| Formula | Symmetry | System | Method | Remark | Result |
|---|---|---|---|---|---|
| Pnma Pd3B(001) on R-3m CdCN2(01-12) | - | - | ML-r2SCAN+rVV10 with HSE06 band edges | this method failed a lab check | electron barrier 2.1 eV |
| stannite-type copper magnesium tin sulfide | - | - | ML-HSE06+D3 | - | electronic permittivity 6.4 |
| Tl₂In₅S₉ (thallium indium sulfide) | Pbcm | - | ML-r2SCAN | - | bulk modulus 39 GPa |
| Mg₄CdSe₅ (magnesium cadmium selenide) | I4̄ | temperature: 300 | ML-r2SCAN+rVV10 | - | mean lattice thermal conductivity with one isotope of each element at 300 K by the Boltzmann equation in r2SCAN 8 W/(m K) |
| ZnHg₂Pt₃WO₁₂ | P1 | Y_Hg defect | an ML model of the study of a defect (r2SCAN, against HSE06's band edges) | further charges may be stable | defect's formation energy in mid-gap, under the growth that favours it 0.7 eV |
| TlBiGe₂Te₆ | R3 | - | ML-HSE06 | - | estimated band gap 1.0 eV |
| amorphous Al–Ta–Ga–O (29.3 at.% Al, 4.9 at.% Ta, 3.8 at.% Ga and 62 at.% O) | - | - | ML-r2SCAN+rVV10 | a learned potential made the glass | Young's modulus 148 GPa |
| YScS2 | R-3m | neutral S vacancy, S-rich | ML-r2SCAN+rVV10 | - | defect formation energy 4.6 eV |